Machine-learning estimates for possibly hypothetical materials

At the ML-r2SCAN meta-GGA level, Cu2AlSi3 (space group P4mm) shows a least unscreened plasma energy over polarisations of 4.27 eV.